Values estimated by a neural network (not first-principles results)

According to ML-HSE06 + SOC, an Al$_{x}$Ga$_{1-x}$As (x = 0.1875)/Al$_{x}$Ga$_{1-x}$As (x = 0.375) heterostructure, strained to GaAs (001) (remark: this method failed a lab check) has a VBO (Al$_{0.1875}$Ga$_{0.8125}$As − Al$_{0.375}$Ga$_{0.625}$As) of 0.11 eV.
According to ML-HSE06 + SOC, a GaAs$_{1-x}$Sb$_{x}$ (x = 0.5625)/In$_{0.125}$Al$_{0.6875}$Ga$_{0.1875}$As$_{0.6875}$Sb$_{0.3125}$ heterostructure, strained to InP (001) (remark: this method failed a lab check) has a VBO (GaAs$_{0.4375}$Sb$_{0.5625}$ − In$_{0.125}$Al$_{0.6875}$Ga$_{0.1875}$As$_{0.6875}$Sb$_{0.3125}$) of 0.48 eV.
At the ML-HSE06 + SOC level, an In$_{x}$Ga$_{1-x}$As (x = 0.4375)/GaP$_{1-x}$Sb$_{x}$ (x = 0.625) heterostructure, strained to GaP (001) (remark: this method failed a lab check) shows a VBO (In$_{0.4375}$Ga$_{0.5625}$As − GaP$_{0.375}$Sb$_{0.625}$) of -0.54 eV.
At the ML-HSE06 + SOC level, an Al$_{x}$Ga$_{1-x}$P (x = 0.375)/aluminum phosphide heterostructure, strained to In$_{0.019}$Ga$_{0.981}$As (110) (remark: this method failed a lab check) shows a VBO (Al$_{0.375}$Ga$_{0.625}$P − AlP) of 0.37 eV.
At the ML-HSE06 + SOC level, a Mg$_{x}$Zn$_{1-x}$O (x = 0.1875)/Mg$_{0.0625}$Cd$_{0.125}$Zn$_{0.8125}$O heterostructure, strained to ZnO (0001) (remark: this method failed a lab check) shows a VBO (Mg$_{0.1875}$Zn$_{0.8125}$O − Mg$_{0.0625}$Cd$_{0.125}$Zn$_{0.8125}$O) of -0.15 eV.
According to ML-HSE06 + SOC, an In$_{0.3125}$Ga$_{0.6875}$As$_{0.25}$Sb$_{0.75}$/Cd$_{0.125}$Mg$_{0.875}$S$_{0.25}$Te$_{0.75}$ heterostructure, strained to In$_{0.75}$Al$_{0.25}$As (001) (remark: this method failed a lab check) has a VBO (In$_{0.3125}$Ga$_{0.6875}$As$_{0.25}$Sb$_{0.75}$ − Cd$_{0.125}$Mg$_{0.875}$S$_{0.25}$Te$_{0.75}$) of 1.30 eV.
At the ML-HSE06 + SOC level, InAs/Al0.375Ga0.625Sb on InP(001) (remark: this method failed a lab check) shows a VBO (InAs − Al$_{0.375}$Ga$_{0.625}$Sb) of -0.56 eV.
At the ML-HSE06 + SOC level, a Si$_{1-x}$Ge$_{x}$ (x = 0.90625)/gallium arsenide heterostructure, strained to Sn (110) (remark: this method failed a lab check) shows a VBO (Si$_{0.09375}$Ge$_{0.90625}$ − GaAs) of 0.43 eV.
At the ML-HSE06 + SOC level, a gallium antimonide/In$_{x}$Al$_{1-x}$Sb (x = 0.25) heterostructure, strained to InAs (001) (remark: this method failed a lab check) shows a VBO (GaSb − In$_{0.25}$Al$_{0.75}$Sb) of 0.25 eV.
At the ML-HSE06 + SOC level, a ZnSe$_{1-x}$Te$_{x}$ (x = 0.1875)/In$_{x}$Ga$_{1-x}$P (x = 0.4375) heterostructure, strained to Ge (110) (remark: this method failed a lab check) shows a VBO (ZnSe$_{0.8125}$Te$_{0.1875}$ − In$_{0.4375}$Ga$_{0.5625}$P) of -0.08 eV.
According to ML-HSE06 + SOC, a germanium/In$_{x}$Al$_{1-x}$P (x = 0.5625) heterostructure, strained to In$_{0.4375}$Al$_{0.5625}$As (001) (remark: this method failed a lab check) has a VBO (Ge − In$_{0.5625}$Al$_{0.4375}$P) of 1.21 eV.
At the ML-HSE06 + SOC level, an In$_{0.875}$Al$_{0.125}$As$_{0.6875}$P$_{0.3125}$/In$_{0.8125}$Ga$_{0.1875}$As$_{0.375}$P$_{0.625}$ heterostructure, strained to InP (110) (remark: this method failed a lab check) shows a VBO (In$_{0.875}$Al$_{0.125}$As$_{0.6875}$P$_{0.3125}$ − In$_{0.8125}$Ga$_{0.1875}$As$_{0.375}$P$_{0.625}$) of 0.15 eV.
At the ML-HSE06 + SOC level, an In$_{x}$Ga$_{1-x}$Sb (x = 0.125)/In$_{0.4375}$Al$_{0.5}$Ga$_{0.0625}$As$_{0.1875}$Sb$_{0.8125}$ heterostructure, strained to InP (110) (remark: this method failed a lab check) shows a VBO (In$_{0.125}$Ga$_{0.875}$Sb − In$_{0.4375}$Al$_{0.5}$Ga$_{0.0625}$As$_{0.1875}$Sb$_{0.8125}$) of 0.28 eV.
At the ML-HSE06 + SOC level, an In$_{x}$Ga$_{1-x}$N (x = 0.3125)/zinc oxide heterostructure, strained to GaN (0001) (remark: this method failed a lab check) shows a VBO (In$_{0.3125}$Ga$_{0.6875}$N − ZnO) of 0.25 eV.
At the ML-HSE06 + SOC level, an In$_{0.0625}$Al$_{0.5}$Ga$_{0.4375}$As/Al$_{x}$Ga$_{1-x}$As (x = 0.4375) heterostructure, strained to In$_{0.375}$Ga$_{0.625}$As (110) (remark: this method failed a lab check) shows a VBO (In$_{0.0625}$Al$_{0.5}$Ga$_{0.4375}$As − Al$_{0.4375}$Ga$_{0.5625}$As) of -0.04 eV.
According to ML-HSE06 + SOC, an In$_{x}$Ga$_{1-x}$As (x = 0.9375)/InAs$_{1-x}$Sb$_{x}$ (x = 0.1875) heterostructure, strained to InAs$_{0.8125}$Sb$_{0.1875}$ (001) (remark: this method failed a lab check) has a VBO (In$_{0.9375}$Ga$_{0.0625}$As − InAs$_{0.8125}$Sb$_{0.1875}$) of -0.11 eV.
At the ML-HSE06 + SOC level, a germanium/Si$_{1-x}$Ge$_{x}$ (x = 0.84375) heterostructure, strained to Si$_{0.93}$Ge$_{0.07}$ (110) (remark: this method failed a lab check) shows a VBO (Ge − Si$_{0.15625}$Ge$_{0.84375}$) of 0.19 eV.
At the ML-HSE06 + SOC level, a cadmium selenide/Cd$_{x}$Mg$_{1-x}$Se (x = 0.375) heterostructure, strained to ZnSe$_{0.3125}$Te$_{0.6875}$ (001) (remark: this method failed a lab check) shows a VBO (CdSe − Cd$_{0.375}$Mg$_{0.625}$Se) of 0.51 eV.
At the ML-HSE06 + SOC level, Al0.875Ga0.125As/Si0.125Ge0.875 on CdS(001) (remark: this method failed a lab check) shows a VBO (Al$_{0.875}$Ga$_{0.125}$As − Si$_{0.125}$Ge$_{0.875}$) of -1.03 eV.
According to ML-HSE06 + SOC, an In$_{x}$Al$_{1-x}$N (x = 0.3125)/Al$_{x}$Ga$_{1-x}$N (x = 0.8125) heterostructure, strained to Al$_{0.75}$Ga$_{0.25}$N (0001) (remark: this method failed a lab check) has a VBO (In$_{0.3125}$Al$_{0.6875}$N − Al$_{0.8125}$Ga$_{0.1875}$N) of 0.68 eV.
According to ML-HSE06 + SOC, a cadmium telluride/Zn$_{0.0625}$Cd$_{0.9375}$Se$_{0.125}$Te$_{0.875}$ heterostructure, strained to CdTe (001) (remark: this method failed a lab check) has a VBO (CdTe − Zn$_{0.0625}$Cd$_{0.9375}$Se$_{0.125}$Te$_{0.875}$) of 0.01 eV.
At the ML-HSE06 + SOC level, a gallium arsenide/InAs$_{1-x}$P$_{x}$ (x = 0.375) heterostructure, strained to InP (001) (remark: this method failed a lab check) shows a VBO (GaAs − InAs$_{0.625}$P$_{0.375}$) of 0.21 eV.
At the ML-HSE06 + SOC level, a Si$_{1-x}$Ge$_{x}$ (x = 0.90625)/Si$_{0.21875}$Ge$_{0.65625}$Sn$_{0.125}$ heterostructure, strained to Si (001) (remark: this method failed a lab check) shows a VBO (Si$_{0.09375}$Ge$_{0.90625}$ − Si$_{0.21875}$Ge$_{0.65625}$Sn$_{0.125}$) of -0.15 eV.
According to ML-HSE06 + SOC, In0.4375Ga0.5625As0.9375Sb0.0625/InP on GaSb(001) (remark: this method failed a lab check) has a VBO (In$_{0.4375}$Ga$_{0.5625}$As$_{0.9375}$Sb$_{0.0625}$ − InP) of 0.46 eV.